Task: estimate the ML-r2SCAN meta-GGA result for monoclinic Mn<sub>2</sub>CoSc<sub>4</sub> (space group Pc).
Answer: Young's modulus 90 GPa

Q: What does ML-r2SCAN meta-GGA give for orthorhombic Tc<sub>4</sub>Si (space group Immm)?
A: The Young's modulus is 346 GPa.

Q: What does ML-r2SCAN meta-GGA give for orthorhombic MoSi (space group Pnma)?
A: The Young's modulus is 319 GPa.

Task: estimate the ML-r2SCAN meta-GGA result for trigonal Ti<sub>4</sub>AlBe<sub>3</sub>N<sub>7</sub> (space group P3m1).
Answer: Young's modulus 431 GPa

Q: What does ML-r2SCAN meta-GGA give for tetragonal Ga<sub>4</sub>NbN<sub>5</sub> (space group P-4m2)?
A: The Young's modulus is 229 GPa.

Q: What does ML-r2SCAN meta-GGA give for cubic NbHo<sub>3</sub>N (space group Pm-3m)?
A: The Young's modulus is 132 GPa.

Q: What does ML-GGA-PBEsol give for Zr2MoCu (space group Fm-3m)?
A: The Young's modulus is 134 GPa.

Q: What does ML-r2SCAN meta-GGA give for hexagonal ordered Si<sub>0.2</sub>Ge<sub>0.8</sub> (space group P6<sub>3</sub>/mmc)?
A: The Young's modulus is 122 GPa.

Task: estimate the ML-r2SCAN+rVV10 result for monoclinic Ba<sub>7</sub>Zr<sub>4</sub>O<sub>17</sub> (space group C2/c).
Answer: Young's modulus 134 GPa

Task: estimate the ML-r2SCAN meta-GGA result for monoclinic Ga<sub>3</sub>YCaOSe<sub>6</sub> (space group P2<sub>1</sub>).
Answer: Young's modulus 64 GPa

Task: estimate the ML-GGA-PBEsol result for hexagonal AlMg<sub>4</sub>Hf<sub>4</sub>Ge<sub>3</sub> (space group P-6m2).
Answer: Young's modulus 134 GPa

Task: estimate the ML-r2SCAN+rVV10 result for Sr(BF4)2 (space group P-3m1).
Answer: Young's modulus 32.7 GPa